Rough figures, taken from calculations and perturbed at random

| compound | symmetry | case | functional | result |
|---|---|---|---|---|
| 4H-SiC | P63mc | vanadium (V, which isn't a vacancy) on Si's site next to interstitial H | approximate HSE | binding energy (positive if they attract) (vanadium_Si(0) + H_i(+1) → vanadium_Si–H_i(+1)) 1.05 eV |
| HfO2 | Pca21 | C_O substitution paired with Sr on the Hf site | approximate HSE06 | binding energy (positive if they attract) (C_O(+2) + Sr_Hf(-2) → C_O–Sr_Hf(0)) 1.39 eV |